Machine-learning estimates, not calculations

barium iodide (001) [Pnma] covered by BaCu2S2(001) [Pnma]
functional: ML-estimated r2SCAN+rVV10
work of separation per unit area: 0.74 J m⁻²

niobium disilicide (10-11) [P6222] covered by HfSiS(001) [P4/nmm]
functional: ML-estimated r2SCAN+rVV10
work of separation per unit area: 1.15 J m⁻²

TmIn3(100) [Pm-3m] covered by tantalum(100) [Im-3m]
functional: ML-estimated r2SCAN+rVV10
work of separation per unit area: 3.37 J m⁻²

KSnAs(10-10) [P63mc] covered by thorium oxytelluride (001) [P4/nmm]
functional: ML-estimated r2SCAN+rVV10
work of separation per unit area: 0.45 J m⁻²

rubidium manganese fluoride (100) [Pm-3m] covered by lithium iodide (100) [Fm-3m]
functional: ML-estimated r2SCAN+rVV10
work of separation per unit area: 0.62 J m⁻²

R-3 ZnPtF6(01-12) on P3121 AlPO4(10-10)
functional: ML-estimated r2SCAN+rVV10
work of separation per unit area: 1.05 J m⁻²

lanthanum tristannide (111) [Pm-3m] covered by platinum(100) [Fm-3m]
functional: ML-estimated r2SCAN+rVV10
work of separation per unit area: 3.75 J m⁻²

Fm-3m Pt(100) on Cmcm YGe(001)
functional: ML-estimated r2SCAN+rVV10
work of separation per unit area: 4.11 J m⁻²

P63/mmc ZrNi3(0001) on Pbcn V2C(010)
functional: ML-estimated r2SCAN+rVV10
work of separation per unit area: 4.54 J m⁻²

CsCuO(110) [Cmcm] covered by holmium(0001) [P63/mmc]
functional: ML-estimated r2SCAN+rVV10
remark: this method failed a lab check: work of separation
work of separation per unit area: 0.85 J m⁻²

R-3m Pt3Te4(0001) on P4/mmm TiAlN2(001) [rock salt (100)]
functional: ML-estimated r2SCAN+rVV10
work of separation per unit area: 1.33 J m⁻²

HgIn(11-20) [R-3m] covered by YRh2(100) [Fd-3m]
functional: ML-estimated r2SCAN+rVV10
work of separation per unit area: 2.86 J m⁻²